Estimated by a model fitted to DFT

C15 HfMo$_{2}$(100)/rhombohedral Ni$_{3}$S$_{2}$(10-11) stack / ML-r2SCAN+rVV10 / work of separation: 3.6 J/m²
cubic TiC(100)/rhombohedral BaSiF$_{6}$(11-20) stack / ML-r2SCAN+rVV10 (remark: this method failed a lab check: work of separation) / work of separation: 0.4 J/m²
tetragonal Zr$_{3}$Si(110)/cubic GaP(110) stack / ML-r2SCAN+rVV10 (remark: this method failed a lab check: work of separation) / work of separation: 2.9 J/m²
Pnma TiB(001) on P63/mmc Hf(10-11) / ML-r2SCAN+rVV10 / work of separation: 5.3 J/m²
hexagonal Ta$_{2}$GaC(0001)/orthorhombic PtF$_{4}$(010) stack / ML-r2SCAN+rVV10 (remark: this method failed a lab check: work of separation) / work of separation: 6.2 J/m²
CuZn(110) on an aluminium diboride-structured YB$_{2}$(10−11) substrate / ML-r2SCAN+rVV10 (remark: this method has passed no lab check, and failed one on pairs that react) / work of separation: 2.6 J/m²
sulvanite-type Cu$_{3}$VSe$_{4}$(110)/rhombohedral AlF$_{3}$(10-14) stack / ML-r2SCAN+rVV10 / work of separation: 0.5 J/m²
tetragonal Mn$_{2}$Au(001)/cubic CdS(110) stack / ML-r2SCAN+rVV10 (remark: this method failed a lab check: work of separation) / work of separation: 1.5 J/m²
fcc Pd(100)/orthorhombic Bi$_{2}$SiO$_{5}$(100) stack / ML-r2SCAN+rVV10 (remark: this method failed a lab check: work of separation) / work of separation: 1.6 J/m²
fluorite CaF$_{2}$(111)/cubic Si(100) stack / ML-r2SCAN+rVV10 / work of separation: 0.6 J/m²
P63/mmc Lu(0001) on P4/nmm ZrSiSe(001) / ML-r2SCAN+rVV10 / work of separation: 2.1 J/m²
Zn(0001) on a rutile-structured RuO$_{2}$(100) substrate / ML-r2SCAN+rVV10 (remark: this method has passed no lab check, and failed one on pairs that react) / work of separation: 1.6 J/m²
trigonal Ti$_{2}$O(10-10)/tetragonal TaP(101) stack / ML-r2SCAN+rVV10 / work of separation: 4.4 J/m²
bcc W(100)/hexagonal BeO(11-20) stack / ML-r2SCAN+rVV10 (remark: this method failed a lab check: work of separation) / work of separation: 2.3 J/m²
TiSi$_{2}$(001) (Fddd)/hexagonal Na$_{3}$Sb(0001) stack / ML-r2SCAN+rVV10 (remark: this method failed a lab check: work of separation) / work of separation: 0.6 J/m²
hexagonal AlB$_{2}$(0001)/orthorhombic YAlO$_{3}$(110) stack / ML-r2SCAN+rVV10 (remark: this method failed a lab check: work of separation) / work of separation: 1.3 J/m²